Estimates, from a fitted model

For each compound: ML-estimated static dielectric constant ε(0); ML-estimated bulk modulus [GPa]; ML-estimated Debye temperature [kelvins]; ML-estimated electronic dielectric constant
AuB$_{3}$Co$_{3}$F$_{18}$ is 4.4 20 270 2.09
LaAgOSe is 21 73 250 6.6
Ca0.21Ba0.79TiO3 is 360 130 440 5.3
YTiNbO6 is 25 150 520 4.79
MnTeSiO6 is 10 130 510 3.37
Zn$_{4}$Si$_{2}$Mo$_{3}$O$_{14}$ is 10 140 480 4.04
Yb3VTeO9 is 15 110 370 3.96
Gd$_{2}$TiCoO$_{6}$ is 25 170 460 4.86
SrZrTa$_{2}$O$_{8}$ (P2/c, monoclinic) is 24 140 420 4.36
Cu$_{6}$La$_{2}$Ni$_{2}$O$_{27}$Ti$_{8}$ is 72 200 590 6.2
Pr5Sc2ReO14 is 25 150 420 4.73
Mg$_{3}$Tl$_{2}$Se$_{2}$ is 22 39 200 9.7
La$_{0.9}$Ti$_{1.1}$O$_{2.28}$N$_{0.66}$ is 74 160 500 7.0
H16Ru3C6Cl5.94Br0.06O14 (P-1) is 4.2 12 250 2.90
WS$_{2}$O$_{7}$ is 11 19 240 3.53
Cs3KGa2O5 is 10 48 240 3.06
Pb0.9Mg0.1TiO3 is 100 78 320 5.6
Tb4Tm6Ti4Cu3O26 is 23 160 430 4.57
Al$_{0.43}$Y$_{0.57}$N is 19 150 550 5.7
Cs$_{5}$Mo$_{8}$AsH$_{6}$O$_{32}$ is 10 27 240 3.25
RbInAs$_{2}$O$_{7}$ is 8 55 330 2.90
CaO$_{4}$Sb$_{2}$ is 10 36 260 3.96
LiTi$_{2}$BiO$_{6}$ (R3c, rhombohedral) is 90 110 430 5.6
Pb$_{0.94}$Bi$_{0.06}$O$_{1.968}$ is 22 140 290 6.6
Na3H24RuBr6O12 (R-3c) is 5.5 19 260 2.63
Ba$_{3}$Sr$_{3}$Nb$_{4}$PbO$_{18}$ is 46 110 380 4.55
HfCd$_{3}$O$_{5}$ is 19 150 350 4.43
K$_{1.17}$Ag$_{0.83}$SeO$_{4}$ is 7.3 33 230 2.73
YRhO3 is 14 200 470 6.7
MgFe$_{0.7}$Al$_{1.3}$O$_{4}$ is 11 180 740 3.43
NaFeGeO4 (I-4) is 8 60 380 3.05
Ba$_{2}$Tm$_{0.01}$Yb$_{0.99}$NbCe$_{0.018}$O$_{6.036}$ is 34 140 400 4.29